Calculated results with some random noise added

## monoclinic hafnia, pair made of a missing O atom and Lu at the Hf position
approximate DFT-HSE06 results
remark: at or just beyond a band edge in HSE06
E(2−/3−) - E_VBM: 5.33 eV